Calculated results with some random noise added

Task: estimate the approximate HSE06 result for substitutional Ge on the Al sublattice in alpha-Al2O3 (R-3c) (remark: some electrons of Ge_Al(-3) may be the host's own).
Answer: transition level above valence band (-1/-3) 7.48 eV

Task: estimate the approximate HSE06 result for P on the S site beside a F atom occupying a S site in molybdenite (MoS2) (P63/mmc).
Answer: transition level above valence band (0/-1) 0.97 eV